| Formula | Space group | Case | Theory | Result |
|---|---|---|---|---|
| BaNa2Y2Zn2Ge2O11 | P21 | - | ML-DFT-r2SCAN | isotropic average of the lattice thermal conductivity tensor at 300 K without isotopic disorder (phonon Boltzmann equation, r2SCAN meta-GGA) 1.55 W/m·K |
| Tl2Pb4Mg3P4S16 | I-42d | temperature: 300 | ML-DFT-r2SCAN | isotropic average of the lattice thermal conductivity tensor at 300 K without isotopic disorder (phonon Boltzmann equation, r2SCAN meta-GGA) 0.35 W/m·K |
| Ra8GePbSe10 | P212121 | at 300 kelvin | ML-r2SCAN+rVV10 | isotope-pure lattice thermal conductivity (LTC) 0.63 W/m·K |
| RbCuF4 | P21/c | at 300 kelvin | ML-DFT-r2SCAN | isotope-pure lattice thermal conductivity (LTC) 0.94 W/m·K |
| cadmium tellurite | Pbca | at 300 kelvin | ML-DFT-r2SCAN | isotope-pure lattice thermal conductivity (LTC) 1.33 W/m·K |
| SrWO4 | Cmcm | at 300 K | ML-DFT-r2SCAN | isotope-pure lattice thermal conductivity (LTC) 4.8 W/m·K |
| Sr6ZnNb2O12 | C2/m | at 300 kelvin | ML-DFT-r2SCAN | isotope-pure lattice thermal conductivity (LTC) 1.80 W/m·K |
| Na4H3Cl | R-3m | - | ML-r2SCAN+rVV10 | isotropic average of the lattice thermal conductivity tensor at 300 K without isotopic disorder (phonon Boltzmann equation, r2SCAN meta-GGA) 2.51 W/m·K |
| RbLa(CO3)2 | Pmc21 | at 300 kelvin | ML-DFT-r2SCAN | isotope-pure lattice thermal conductivity (LTC) 1.23 W/m·K |
| NaCaAsCO6 | C2/c | at 300 kelvin | ML-DFT-r2SCAN | isotope-pure lattice thermal conductivity (LTC) 2.08 W/m·K |
| Ac4N2Se3 | C2/m | at 300 kelvin | ML-DFT-r2SCAN | isotope-pure lattice thermal conductivity (LTC) 3.4 W/m·K |
| ordered In0.5Ga0.5SbSe3 | Pna21 | at 300 kelvin | ML-DFT-r2SCAN | isotope-pure lattice thermal conductivity (LTC) 0.70 W/m·K |